Approximate values from a learned model

Cd<sub>2</sub>TiS<sub>4</sub> [Pnma, #62] was studied in ML-r²SCAN (remark: without LO-TO splitting), where its highest zone-center phonon equals 446 cm-1.
Zr2VNi [P4/mmm] was studied in ML-r²SCAN, where its bulk modulus equals 116 GPa.
Within ML-r²SCAN+rVV10, the Na<sub>3</sub>In<sub>3</sub>SiTe<sub>4</sub>Se<sub>4</sub> (10-1) surface [Pc, #7] is found to have a surface energy of 0.38 J/m2.
Within ML-r²SCAN+rVV10, the Hg<sub>8</sub>Bi (20-1) surface [C2/m, #12] is found to have a work function of 4.23 eV.
The (001) surface of TlYMnWO6 [P21] was studied in ML-r²SCAN+U, where its ionization potential equals 4.59 eV.
Cs4B9S9 [P-1] was studied in ML-r²SCAN+rVV10, where its electron effective mass equals 1.98 m_e.
Within ML-r²SCAN+rVV10, NH<sub>4</sub>I<sub>3</sub> [Pnma, #62] is found to have a formation energy of -0.33 eV/atom.
Within ML-r²SCAN+U on a learned potential's paths, O migration by the vacancy mechanism in KClO4 [F-43m] (charge: -2, path: the easiest) is found to have a migration barrier of 0.43 eV.
Within ML-r²SCAN+rVV10 with HSE06 band edges, a Co substitutional on Al (CoAl) in Tl<sub>3</sub>AlSe<sub>3</sub> [P2<sub>1</sub>/m, #11] (in the growth that favours it most) (remark: further charges may be stable) is found to have a formation energy with Fermi level in mid gap of 0.42 eV.
Mg<sub>4</sub>Au<sub>2</sub>Zn [R-3m, #166] was studied in ML-r²SCAN, where its bulk modulus equals 69 GPa.
Within ML-HSE06 + spin-orbit coupling, the interface of In<sub>0.1875</sub>Al<sub>0.375</sub>Ga<sub>0.4375</sub>N with AlGaN (25% Al), (0001) orientation, at the in-plane lattice constant of GaN (remark: this method failed a lab check) is found to have an electron barrier from the first layer into the second of 0.40 eV.
Within ML-r²SCAN+rVV10, melt-quenched amorphous SiO<sub>2</sub>-SrO-Al<sub>2</sub>O<sub>3</sub> (34 mol% SrO and 3.1 mol% Al<sub>2</sub>O<sub>3</sub>, balance SiO<sub>2</sub>) (remark: a learned potential made the glass) is found to have a Young's modulus of 64 GPa.
Within ML-r²SCAN+U+rVV10, the Mo–Al antisite pair in Ta<sub>3</sub>Al<sub>4</sub>MoO<sub>20</sub> [P2<sub>1</sub>2<sub>1</sub>2<sub>1</sub>, #19] (charge: 0) is found to have an energy to exchange two nearby atoms of 1.93 eV.
Sc12W16C19 [R3m] was studied in ML-r²SCAN, where its bulk modulus equals 238 GPa.
Within ML-r²SCAN, amorphous Ge79Al21 oxynitride with 57% N (remark: a learned potential made the glass) is found to have a static dielectric constant of 10.2.
Within ML-r²SCAN+rVV10 with HSE06 band edges, Fe(110) on BeAl<sub>2</sub>O<sub>4</sub>(100) is found to have an electron barrier of 4.70 eV.